A fitted model's guesses (not simulated directly).

Ir2P(100) grown on TiO2(112) (I41/amd) was studied in ML-r2SCAN+rVV10, where its dipole potential step across the interface equals -0.54 eV.

Within ML-r2SCAN+rVV10, Cmcm SrSn(111) on P-3m1 MgO2H2(0001) is found to have a dipole potential step across the interface of 1.60 eV.

Within ML-r2SCAN+rVV10, I-42d ZnSnP2(100) on Pnma MoO3(100) is found to have a dipole potential step across the interface of -1.62 eV.

Rb2Te(110) grown on c-BN(110) was studied in ML-r2SCAN+rVV10, where its dipole potential step across the interface equals -1.87 eV.

Within ML-r2SCAN+rVV10, P63/mmc Cd(0001) on P-3m1 ZrSe2(0001) is found to have a dipole potential step across the interface of -1.48 eV.

Within ML-r2SCAN+rVV10, Fm-3m MgSe(100) on P-4m2 AlGaAs2(100) [zincblende (110)] is found to have a dipole potential step across the interface of -1.20 eV.

AgScSe2(0001) grown on MoSe2(0001) was studied in ML-r2SCAN+rVV10, where its dipole potential step across the interface equals 0.03 eV.

Within ML-r2SCAN+rVV10, GaP(110) grown on Y2SiO5(20-1) is found to have a dipole potential step across the interface of 1.37 eV.

Within ML-r2SCAN+rVV10, Sr2Sn(101) grown on RuTe2(110) is found to have a dipole potential step across the interface of -1.71 eV.

V2GaC(0001) grown on Ge(100), lattice match 2 was studied in ML-r2SCAN+rVV10, where its dipole potential step across the interface equals 0.43 eV.

P-1 CaGe2O5(10-1) on P-4m2 InGaSb2(001) [zincblende (100)] was studied in ML-r2SCAN+rVV10, where its dipole potential step across the interface equals 0.30 eV.

Pnma ZrGe(001) on Pm-3m SrTiO3(110) was studied in ML-r2SCAN+rVV10, where its dipole potential step across the interface equals -0.19 eV.